| Crystal | Space group | System | Method | Remark | Result |
|---|---|---|---|---|---|
| rhombohedral PuBO2 | R-3c | - | ML-HSE06 hybrid DFT | - | predicted VBM–CBM gap 0.98 eV |
| junction between In$_{0.5}$Ga$_{0.5}$P and ZnSe grown on Ge(110) | - | - | ML-HSE06 with spin–orbit coupling | this method failed a lab check | VBO (In$_{0.5}$Ga$_{0.5}$P − ZnSe) 0.47 eV |
| Ba3Nd2V3Si6Ni7Sb4 | Cm | - | ML-r2SCAN meta-GGA | - | shear modulus 40.6 GPa |
| hexagonal copper indium oxide | P6$_{3}$/mmc | H interstitial | ML-r²SCAN with HSE06 band edges | further charges may be stable | (0/+) thermodynamic transition level above the valence band edge 0.98 eV |
| K3CuGeSi3 | Pmn21 | (120) surface | ML-r2SCAN meta-GGA | - | ionization potential 2.36 eV |
| hexagonal Ir$_{5}$Lu | P6/mmm | neutral missing Ir atom, Ir-rich | ML-r2SCAN meta-GGA | - | defect formation energy 0.87 eV |
| MnNiAu | Cmcm | (151) surface | ML-BEEF-vdW, on RPBE's structures | - | BEEF-vdW adsorption energy of OH -0.36 eV |
| Si0.09375Ge0.90625/AlAs on InP(001) | - | - | ML-HSE06 with spin–orbit coupling | this method failed a lab check | CBO (AlAs − Si$_{0.09375}$Ge$_{0.90625}$) 0.30 eV |
| hexagonal carbon | P6$_{3}$/mmc | dilute Rh impurity | ML-r²SCAN+rVV10 | - | enthalpy of solution from the pure element 5.53 eV |
| LaIr$_{5}$ on GaSb(110) | - | - | ML-r2SCAN meta-GGA | - | areal energy density of the interface -0.57 J/m² |
| tetragonal SnMgAg$_{2}$O$_{4}$ | I$\bar{4}$ | - | ML-HSE06 with spin-orbit coupling where it matters, over all directions | - | electron effective mass 0.29 m0 |
| KCu4I5 | C2221 | - | ML-HSEsol | - | static relative permittivity 7.0 |
| triclinic ZrCa$_{16}$Ge$_{3}$N$_{16}$ | P$\bar{1}$ | - | ML-r2SCAN meta-GGA | without LO-TO splitting | highest-frequency Γ mode without LO–TO splitting 720 cm-1 |
| tetragonal bismuth oxyselenide | I4/mmm | O vacancy diffusion, ion charge: -2, path: the easiest | ML-r²SCAN on a learned potential's paths | - | E$_{m}$ 0.34 eV |
| hexagonal zinc oxide | P6$_{3}$mc | N at the O position | ML-HSE06 hybrid DFT | further charges may be stable | (0/+) thermodynamic transition level above the valence band edge 0.44 eV |
| CoAl(110) on CaTiO3(001) (orthorhombic perovskite structure) | - | - | ML-r²SCAN+rVV10 with HSE06 band edges | - | Schottky barrier to the conduction band 0.15 eV |
| rhombohedral AlW$_{3}$Sc$_{2}$ | R$\bar{3}$m | (11$\bar{2}$3)-oriented surface | ML-r2SCAN meta-GGA | - | work function 3.91 eV |
| Au$_{2}$Ga on InAlAs$_{2}$(001) | - | - | ML-r2SCAN meta-GGA | - | areal energy density of the interface 0.39 J/m² |
| orthorhombic BeCa$_{2}$O$_{3}$ | Cmcm | - | ML-r²SCAN+U, with HSE06's ε∞ | - | static relative permittivity 13.1 |
| glassy In$_{2}$O$_{3}$-MgO (29.1 mol% MgO, balance In$_{2}$O$_{3}$) | - | - | ML-r²SCAN+rVV10 | a learned potential made the glass | elastic modulus (E) 112 GPa |
| Co(0001) on LaAlO3(10−10) (rhombohedral perovskite structure) | - | - | ML-r²SCAN+rVV10 with HSE06 band edges | - | Schottky barrier to the conduction band 1.91 eV |
| trigonal Bi$_{2}$Rb$_{3}$I$_{6}$Cl$_{3}$ | P$\bar{3}$m1 | (0001)-oriented surface | ML-r²SCAN+rVV10 | - | ionization potential 6.36 eV |
| amorphous Hf49Ta40Si11 oxynitride with 50% N | - | - | ML-r²SCAN+rVV10 | a learned potential made the glass | elastic modulus (E) 154 GPa |
| amorphous Ta28Sb32Se40 | - | - | ML-r2SCAN meta-GGA | a learned potential made the glass | total dielectric constant (electronic + ionic) 22.5 |